Predictions of a model fitted to DFT

When the (211) face of Pt-Co compound Pt5Co24 (#217) is calculated with ML-DFT (r2SCAN), the surface formation energy is 2.26 J/m2.

We ran ML-r2SCAN+rVV10 on the (001) surface of Ca2SnTe2S2 (P21/m) and found that its surface formation energy is 0.37 J/m2.